Machine-learning estimates for materials that may not exist (not calculations):

Formula  Symmetry  Case  Method  Remark  Result
non-crystalline Cu–Au (71 at.% Cu and 29 at.% Au)  -  -  ML-DFT (r2SCAN)  a learned potential made the glass  volumetric mass density 12.13 g/cm^3
Y3Fe on amorphous HfSiO4  -  -  ML-DFT (r2SCAN)  a learned potential made the glass; this method failed a lab check  effective work function (EWF) 3.70 eV
trigonal Te(10-10)/orthorhombic SiSe2(010) heterostructure  -  -  ML-r2SCAN+rVV10 with HSE06 band edges  -  valence band lineup (Te measured from SiSe2) 1.71 eV
rhombohedral K2CdHgBr6  R3  at 300 K  ML-r2SCAN+rVV10  -  monoisotopic lattice thermal conductivity 0.36 W/m-K
rhombohedral Rb2Pt3SiS6(0001)  R-3m  -  ML-r2SCAN+rVV10  -  specific surface energy 0.25 J/m2
graphite/ZrNCl monolayer junction  -  -  ML-r2SCAN+rVV10 with HSE06 band edges  this method failed a lab check  electron barrier height 0.24 eV
orthorhombic SiS2(110)/tetragonal PbTiO3(100) heterostructure  -  -  ML-r2SCAN+rVV10 with HSE06 band edges  -  valence band lineup (SiS2 measured from PbTiO3) -1.32 eV
monoclinic ZrNb2Zn2Hg2O11  Cc  -  ML-DFT (r2SCAN)  -  compression modulus 142 GPa
tetragonal BaB4O6F2  P4/mbm  -  ML-DFT (r2SCAN)  -  optical permittivity ε_opt 2.43
orthorhombic Y3Pt3InSn2(001)  Amm2  -  ML-DFT (r2SCAN)  -  specific surface energy 1.35 J/m2
monoclinic AgCo  Cm  -  ML-hybrid DFT (HSE06)  -  predicted E_g 0.00 eV
amorphous SiO2/HfO2 stack with an oxide layer whose cations are 75% scandium and 25% strontium  -  -  ML-DFT (r2SCAN)  a learned potential made the glass; this method failed a lab check; the HfO2 is largely crystalline  threshold-voltage change (ΔV_TH) -0.453 V